formula, space group, method, predicted V(dE_g/dV) [eV]
GaAsO₃, P2₁/m, ML-r2SCAN+U, -1.14